BaHfF6 (space group P21212)
functional: ML-DFT (r2SCAN)
valence-band hole effective mass: 15.4 m₀

KMnGaF6 (space group P-3)
functional: ML-DFT (r2SCAN)
ΔHf: -2.99 eV per atom

glassy Si-Mg-Sr-O-N (cation ratio Si:Mg:Sr = 47:31:22, N/(N+O) = 0.1)
functional: an ML model of a learned potential
specific mass: 3.17 g/cm^3

Fm-3m NaBr(100) on P-3m1 SrZn2As2(10-11)
functional: ML-r2SCAN+rVV10 with HSE06 band edges
valence band offset of NaBr with respect to SrZn2As2: -3.50 eV

KNbO3/Pb0.5Sr0.5ZrO3 heterojunction grown on PrScO3(001)
functional: an ML model of a dielectric-dependent hybrid + SOC
remark: this method failed a lab check
valence band offset of KNbO3 with respect to Sr0.5Pb0.5ZrO3: -0.79 eV

amorphous B60C19Ni19H2 at 2.613 g/cm³
functional: ML-r2SCAN+rVV10
remark: a learned potential made the glass
modulus of elasticity in tension: 314 GPa

LiBeP (space group P21/c), missing Be atom (VBe)
functional: ML-hybrid DFT (HSE06)
remark: further charges may be stable
(0/-1) thermodynamic transition level above the valence band edge: 0.41 eV

Zr12N13(10-10) surface (space group P-31m)
functional: ML-DFT (r2SCAN)
surface energy σ: 2.10 J m-2

amorphous Si71Sc18B11 oxide
functional: ML-r2SCAN+rVV10
remark: a learned potential made the glass
gravimetric density: 2.42 g/cm^3

SrIn2H2 (space group P-3m1)
functional: ML-DFT (r2SCAN)
shear modulus μ: 27.0 GPa

TlScBPO6 (space group Cc)
functional: ML-hybrid DFT (HSE06)
ΔHf: -2.57 eV per atom

amorphous Si63Al25Ca12 oxynitride with 11% N
functional: ML-r2SCAN+rVV10
remark: a learned potential made the glass
E_form: -2.84 eV per atom

amorphous SiO2/HfO2 stack with an oxide layer whose cations are 75% titanium and 25% aluminum
functional: ML-DFT (r2SCAN)
remark: a learned potential made the glass; this method failed a lab check; the HfO2 is largely crystalline
change in threshold voltage: 0.006 V

Mo3V on amorphous ZrO2 with 2 O/nm² between them
functional: ML-DFT (r2SCAN)
remark: a learned potential made the glass
unrelaxed interfacial separation energy per unit area: 3.14 J m-2

AgGa3As2Se2 (space group P-4m2)
functional: ML-r2SCANh
remark: without LO-TO splitting
top zone-centre optical mode: 277 cm^-1

CeMgCuZn2 (space group Imm2)
functional: ML-DFT (r2SCAN)
predicted energy gap: 0.00 eV

Al2Ga3CuPt4Au2 (space group P-31m)
functional: ML-DFT (r2SCAN)
predicted energy gap: 0.00 eV

Mn16Co4Ni9Pt3 (space group Pmmn)
functional: ML-DFT (r2SCAN)
Drude plasma energy ħΩ_p: 3.04 eV

Ag7WF12 (space group R-3)
functional: ML-DFT (r2SCAN)
ΔHf: -1.60 eV per atom

MnO2 (space group R-3m)
functional: ML-r2SCAN+U
remark: without LO-TO splitting
top zone-centre optical mode: 667 cm^-1

InGeTe3 bilayer
functional: ML-r2SCAN+rVV10
remark: this method failed a lab check
separation energy per unit area: 0.264 J m-2

LiBaAs (space group P-6m2), interstitial H, in the growth that favours it most
functional: ML-r2SCAN+rVV10 with HSE06 band edges
remark: further charges may be stable
formation energy (EF = Eg/2): 0.80 eV

In0.25Ga0.75P/GaAs0.25P0.75 on GaAs(001)
functional: ML-HSE06 + SOC
remark: this method failed a lab check
valence band offset of In0.25Ga0.75P with respect to GaAs0.25P0.75: -0.18 eV

R-3m RbLuSe2(10-14) on F-43m GaAs(110)
functional: ML-r2SCAN+rVV10 with HSE06 band edges
valence band offset of RbLuSe2 with respect to GaAs: -0.53 eV

MoTa on amorphous SiO2
functional: ML-DFT (r2SCAN)
remark: a learned potential made the glass; this method failed a lab check
effective gate work function φm,eff: 4.01 eV

glassy In–Ge–S (9 at.% In, 17 at.% Ge and 74 at.% S)
functional: ML-DFT (r2SCAN)
remark: a learned potential made the glass
static dielectric constant: 7.7

CaAg4Si2 (space group Cmmm)
functional: ML-DFT (r2SCAN)
predicted energy gap: 0.00 eV

Sr2Mg2V4Mo2PdO20 (space group P-1)
functional: ML-DFT (r2SCAN)
average electron effective mass: 11.2 m₀

crystalline Zr3AlN4 on amorphous ZrO2 with 2 O/nm² between them
functional: ML-DFT (r2SCAN)
remark: a learned potential made the glass; this method failed a lab check
effective gate work function φm,eff: 3.51 eV

Ti8ON3 (space group P2/m), neutral O vacancy, O-rich
functional: ML-DFT (r2SCAN)
formation energy: 5.94 eV

Sc2TiAl6 (space group I41/amd)
functional: ML-DFT (r2SCAN)
predicted energy gap: 0.00 eV

ZnS0.625Te0.375/Si0.1875Ge0.8125 on Si(110)
functional: ML-HSE06 + SOC
remark: this method failed a lab check
valence band offset of ZnS0.625Te0.375 with respect to Si0.1875Ge0.8125: -0.99 eV